Learned estimates of DFT results for real and hypothetical materials (not simulated directly)

When a rhombohedral Al2Ti5N3(01-12) slab [No. 166] is calculated with ML-DFT-r2SCAN, the WF is 3.71 eV. We ran ML-OFR2 on rhombohedral Fe3SnSi [No. 166] and found that its predicted bandgap is 0.00 eV. We ran ML-r²SCAN+rVV10 on Sb14H24Cl12MgN8Nb6 [Fm-3m] (remark: without LO-TO splitting) and found that its ω_max(Γ) is 2776 cm^-1. We ran ML-r²SCAN+rVV10 on CsCaP2 [P-62m] (remark: without LO-TO splitting) and found that its ω_max(Γ) is 495 cm^-1. We ran ML-r²SCAN+rVV10 on amorphous Te-S-P-In (33 at.% S, 26 at.% P and 4 at.% In, balance Te) (remark: a learned potential made the glass) and found that its mass density is 4.01 g/cm³. We ran ML-DFT-r2SCAN on triclinic CaNiGa [No. 1] and found that its predicted bandgap is 0.00 eV. We ran ML-HSE06+SOC on the InxGa1−xAs (x = 0.75)/AlAs heterojunction, pseudomorphic on GaAs(001) (remark: this method failed a lab check) and found that its conduction band offset (AlAs relative to In0.75Ga0.25As) is 0.68 eV. We ran ML-DFT-HSE06 on orthorhombic MgGaH5 [No. 31] and found that its predicted bandgap is 4.77 eV. We ran ML-DFT-HSE06 on orthorhombic Bi3InTe6 [No. 36] and found that its high-frequency dielectric constant is 20.4. When monoclinic K5Pb2F13 [No. 12] is calculated with ML-DFT-r2SCAN, the effective mass of electrons is 1.17 m_e. We ran an ML model of a dielectric-dependent hybrid+SOC on β-Al1.5Ga0.5O3/β-Al0.75In0.25GaO3 on β-Al1.5In0.25Ga0.25O3(−201) (remark: this method failed a lab check) and found that its conduction band offset (β-Al0.75In0.25GaO3 relative to β-Al1.5Ga0.5O3) is -0.74 eV. We ran ML-r²SCAN+rVV10 with HSE06 band edges on cubic NiAl(110) on tetragonal InGaP2(100) [zincblende (110)] (remark: this method failed a lab check) and found that its barrier height Φ_Bn is 0.63 eV. When orthorhombic PbInSeI [No. 59] is calculated with ML-DFT-HSE06, the predicted bandgap is 1.14 eV. When 1L arsenene/Hf(0001) is calculated with ML-r²SCAN+rVV10, the unrelaxed work of separation W_sep is 3.54 J m⁻². When Cs2MgAuAs [P4/nmm] is calculated with ML-GW (G0W0 from r²SCAN), the predicted bandgap is 1.45 eV. We ran ML-DFT-r2SCAN on monoclinic La6Nb11Al8Fe18 [No. 5] and found that its formation enthalpy is -0.07 eV per atom. When C2/c Y2SiO5(11-1) on P-62m CaAgP(10-10) is calculated with ML-r²SCAN+rVV10 (remark: this method failed a lab check), the work per unit area to separate the interface into two free surfaces is 1.43 J m⁻². We ran ML-DFT-r2SCAN on monoclinic Ho2Hf5Zr3Ge15 [No. 8] (remark: 4f levels left out) and found that its predicted bandgap is 0.00 eV. We ran ML-r²SCAN+U+rVV10 on the (20-1) surface of MnH4Co2O6 [C2/c] and found that its E_surf is 0.66 J m⁻². We ran ML-r²SCAN+rVV10 with HSE06 band edges on CoAl(110) on CeO2(110) (fluorite structure) and found that its barrier height Φ_Bn is 0.73 eV. When rhombohedral SnMnIn4Se8 [No. 160] is calculated with ML-r²SCAN+rVV10, the formation enthalpy is -0.65 eV per atom. When Fm-3m LiBr(100) on Fm-3m SrF2(110) is calculated with ML-r²SCAN+rVV10 with HSE06 band edges, the valence band offset (LiBr relative to SrF2) is 3.33 eV. We ran ML-DFT-HSE06 on triclinic MnOs2O8 [No. 2] and found that its predicted bandgap is 0.22 eV. When Sc3CoC4 on N-terminated diamond(111) is calculated with ML-r²SCAN with HSE06 band edges (remark: this method failed a lab check), the barrier height Φ_Bn is 1.54 eV. We ran ML-DFT-r2SCAN on a film of largely disordered Pb3Zr on a-HfO2 (remark: a learned potential made the glass; this method failed a lab check) and found that its effective metal work function is 3.75 eV. When a cubic CoAl(110)/cubic LuS(100) stack is calculated with ML-r²SCAN+rVV10 (remark: this method failed a lab check), the work per unit area to separate the interface into two free surfaces is 2.12 J m⁻². When tetragonal La5V12Al14 [No. 115] is calculated with ML-r²SCAN, quasi-harmonic to first order, the α_V/3 at 300 K (r2SCAN) is 10.3 ppm/°C. We ran an ML model of a dielectric-dependent hybrid+SOC on Ba0.5Ca0.5GeO3/SrHf0.5Ti0.5O3 on LaScO3(001) (remark: this method failed a lab check) and found that its valence band offset (Ba0.5Ca0.5GeO3 relative to SrHf0.5Ti0.5O3) is 0.27 eV. We ran ML-DFT-r2SCAN on an orthorhombic NaAgSe(112) slab [No. 62] and found that its VBM depth below vacuum is 4.73 eV. When amorphous Te-Se-Sb (37 at.% Se and 20 at.% Sb, balance Te) is calculated with an ML model of a learned potential, the mass density is 5.47 g/cm³. We ran ML-DFT-r2SCAN on Li4InO2F3 [R-3m] and found that its static dielectric constant κ is 10.4. We ran ML-r²SCAN+rVV10 on La(001) on Al2O3(0001) (corundum structure) (remark: this method failed a lab check) and found that its reversible work per unit area to separate the interface into two free surfaces is 1.75 J m⁻².